A fitted model's guesses for known or invented materials (not simulated directly)

Calculations on rhombohedral Sr₆HoY(BiO₃)₆ in R-3, No. 148 with ML-DFT-r2SCAN yield a hole DOS mass mdh of 4.2 m0.
Calculations on monoclinic RbBe₂PH₂ in P2₁/m, No. 11 with ML-DFT-r2SCAN yield a hole DOS mass mdh of 3.18 m0.
With ML-r²SCAN+rVV10, we obtain for Tl2CeScS4 in P2/m a hole DOS mass mdh of 16.7 m0.
Calculations on rhombohedral TbSc₇Se₂₄ in R-3, No. 148 with ML-r²SCAN+rVV10 yield a hole DOS mass mdh of 1.62 m0.
Calculations on monoclinic CsSrPS₄ in P2₁/m, No. 11 with ML-r²SCAN+rVV10 yield a hole DOS mass mdh of 2.97 m0.
With ML-r²SCAN+rVV10, we obtain for hexagonal CsTlDy₂S₄ in P-6m2, No. 187 a hole DOS mass mdh of 0.98 m0.
Calculations on tetragonal AgMg₂AlTe₄ in I-42m, No. 121 with ML-DFT-r2SCAN yield a hole DOS mass mdh of 2.10 m0.
With ML-DFT-r2SCAN, we obtain for monoclinic Pb₂GeF₈ in C2/m, No. 12 a hole DOS mass mdh of 4.7 m0.
With ML-r²SCAN+rVV10, we obtain for triclinic C₁₀H₇FN₄O₇ in P-1, No. 2 a hole DOS mass mdh of 10.8 m0.
Calculations on Li7Ca3AlRhO9 in C2/m with ML-DFT-r2SCAN yield a hole DOS mass mdh of 8.3 m0.
With ML-r²SCAN+rVV10, we obtain for monoclinic KGeH in P2₁/m, No. 11 a hole DOS mass mdh of 1.55 m0.
Calculations on orthorhombic RbNa₃Br₄ in Cmmm, No. 65 with ML-r²SCAN+rVV10 yield a hole DOS mass mdh of 4.4 m0.
With ML-r²SCAN+rVV10, we obtain for orthorhombic KSb₃SF₈ in Pbca, No. 61 a hole DOS mass mdh of 5.6 m0.
Calculations on triclinic C₁₄H₂₀ClIrP₂S in P-1, No. 2 with ML-r²SCAN+rVV10 yield a hole DOS mass mdh of 9.3 m0.
With ML-r²SCAN+U, we obtain for NH4V(HPO3)2 in R3 a hole DOS mass mdh of 10.6 m0.
Calculations on tetragonal Na₂BeBr₄ in I-42m, No. 121 with ML-r²SCAN+rVV10 yield a hole DOS mass mdh of 4.9 m0.
Calculations on monoclinic MgMn₂Se₃ in Cc, No. 9 with ML-r²SCAN+rVV10 yield a hole DOS mass mdh of 3.91 m0.
With ML-r²SCAN+rVV10, we obtain for Na2Pb3ThS6 in C2/m a hole DOS mass mdh of 0.93 m0.
With ML-r²SCAN+U, we obtain for Cs3KZn3CuF12 in Cmm2 a hole DOS mass mdh of 7.5 m0.
With ML-r²SCAN+U, we obtain for orthorhombic Ga₂MnFeO₆ in Amm2, No. 38 a hole DOS mass mdh of 6.4 m0.
With ML-r²SCAN+U, we obtain for hexagonal LaMnAl₁₁O₁₉ in P6₃mc, No. 186 a hole DOS mass mdh of 8.7 m0.
With ML-r²SCAN+U+rVV10, we obtain for monoclinic CsRhI₄ in P2₁/c, No. 14 a hole DOS mass mdh of 3.64 m0.
With ML-DFT-r2SCAN, we obtain for monoclinic YbNbO₄ in C2/m, No. 12 a hole DOS mass mdh of 7.3 m0.
With ML-DFT-r2SCAN, we obtain for tetragonal Ca₆La₁₀Ti₃Se₃₁ in P4₂/n, No. 86 a hole DOS mass mdh of 2.35 m0.
Calculations on RbWO2(PO4) in Fddd with ML-DFT-r2SCAN yield a hole DOS mass mdh of 8.9 m0.
With ML-r²SCAN+U, we obtain for Hg2TaVO6 in P21/m a hole DOS mass mdh of 3.82 m0.
Calculations on CsPb2Br5 in I4/mcm with ML-r²SCAN+rVV10 yield a hole DOS mass mdh of 6.2 m0.
With ML-DFT-r2SCAN, we obtain for trigonal Li₂CeCoF₈ in P-3m1, No. 164 a hole DOS mass mdh of 21.6 m0.
Calculations on monoclinic MgGaGeAs₃ in Cc, No. 9 with ML-r²SCAN+rVV10 yield a hole DOS mass mdh of 0.74 m0.
Calculations on NaLi3V4O12 in C2 with ML-DFT-r2SCAN yield a hole DOS mass mdh of 10.5 m0.
With ML-DFT-r2SCAN, we obtain for triclinic Sr₄PtZr₃O₁₂ in P-1, No. 2 a hole DOS mass mdh of 8.1 m0.
With ML-r²SCAN+rVV10, we obtain for orthorhombic C₄H₃BF₂CsNO₄ in Pnma, No. 62 a hole DOS mass mdh of 14.0 m0.